Formula	Theory	Remark	Valence offset (film less substrate) [eV]
Pmc21 AlGaN2(100) [wurtzite (11-20)] on Cmc21 Bi2SiO5(100)	ML-r2SCAN+rVV10 with HSE06 band edges	-	0.6
P42/mnm SnO2(100) on Fm-3m LiF(100)	ML-r2SCAN+rVV10 with HSE06 band edges	-	1.9
ZnSnO₃(11-20)/SrWO₄(001) heterostructure	ML-r2SCAN+rVV10 with HSE06 band edges	-	0.6
NaF(100)/Pr₂O₂S(0001) heterostructure, lattice match 2	ML-r2SCAN+rVV10 with HSE06 band edges	4f levels left out	-3.8
Nb₂O₅(100)/hexagonal BN(0001) heterostructure	ML-r2SCAN+rVV10 with HSE06 band edges	-	-2.1
P63/mmc MoS2(0001) on R-3m Bi2Te3(0001)	ML-r2SCAN+rVV10 with HSE06 band edges	-	-0.3
Pnnm CaBr2(100) on I-42d MgSiAs2(101)	ML-r2SCAN+rVV10 with HSE06 band edges	-	-2.4
Nd₂O₂Se(01-11)/Ca₂Si(100) heterostructure	ML-r2SCAN+rVV10 with HSE06 band edges	4f levels left out	-2.3
I-42d CuInS2(101) on R-3c LaAlO3(01-12)	ML-r2SCAN+rVV10 with HSE06 band edges	-	1.7
GeSb₂Te₄(0001)/ZnTe(110) heterostructure	ML-r2SCAN+rVV10 with HSE06 band edges	-	0.6
YOF(0001)/Ta₂O₅(110) heterostructure	ML-r2SCAN+rVV10 with HSE06 band edges	-	-0.4
ErAuSn(110)/Nb₂O₅(100) heterostructure	ML-r2SCAN+rVV10 with HSE06 band edges	4f levels left out	4.0
LaOBr(001)/SrIn₂O₄(100) heterostructure	ML-r2SCAN+rVV10 with HSE06 band edges	-	-1.0
Cmcm Sr3Sn2O7(100) on Pca21 CoAsS(100), fit 2	ML-r2SCAN+rVV10 with HSE06 band edges	-	-1.8
ZnF₂(101)/AgInSe₂(101) heterostructure	ML-r2SCAN+rVV10 with HSE06 band edges	-	-3.7
Sr₂B₂O₅(001)/BaO₂H₂(001) heterostructure	ML-r2SCAN+rVV10 with HSE06 band edges	-	0.1
Cs₂O(0001)/Gd₃NbO₇(111) heterostructure	ML-r2SCAN+rVV10 with HSE06 band edges	4f levels left out	2.3
4H SiC(10-10)/LaCuOSe(100) heterostructure	ML-r2SCAN+rVV10 with HSE06 band edges	-	-0.7
R-3m B6As(0001) on R-3m CuCrO2(1-102)	ML-r2SCAN+rVV10 with HSE06 band edges	-	-0.2
ScTaO₄(110)/Ge(110) heterostructure	ML-r2SCAN+rVV10 with HSE06 band edges	-	-4.4
Mg₂Sn(111)/Cu₂CdSiSe₄(010) heterostructure	ML-r2SCAN+rVV10 with HSE06 band edges	-	1.6
Fm-3m CaF2(111) on R-3m Sr2NI(0001)	ML-r2SCAN+rVV10 with HSE06 band edges	-	-3.6
AlInN₂(110) [wurtzite (10-10)]/CaTiO₃(001) heterostructure, lattice match 2	ML-r2SCAN+rVV10 with HSE06 band edges	-	1.9
rhombohedral MoS₂(0001)/Si(110) heterostructure	ML-r2SCAN+rVV10 with HSE06 band edges	-	0.0
Mg₃Sb₂(0001)/Ge₂ON₂(110) heterostructure	ML-r2SCAN+rVV10 with HSE06 band edges	-	3.2
InI(001)/ZnO(10-10) heterostructure	ML-r2SCAN+rVV10 with HSE06 band edges	-	2.0
Sr₂Sn(100)/cubic GaN(110) heterostructure	ML-r2SCAN+rVV10 with HSE06 band edges	-	2.1
I-42d CdSiAs2(110) on I-42d CuInSe2(110)	ML-r2SCAN+rVV10 with HSE06 band edges	-	0.2
Cu₂O(111)/hexagonal BN(0001) heterostructure	ML-r2SCAN+rVV10 with HSE06 band edges	-	1.9
Te(10-10)/Sc₂Si₂O₇(110) heterostructure	ML-r2SCAN+rVV10 with HSE06 band edges	-	3.7
LiI(110)/Si(110) heterostructure	ML-r2SCAN+rVV10 with HSE06 band edges	-	-2.0
P42/mmc PtS(110) on Pm-3m BaSnO3(110)	ML-r2SCAN+rVV10 with HSE06 band edges	-	2.3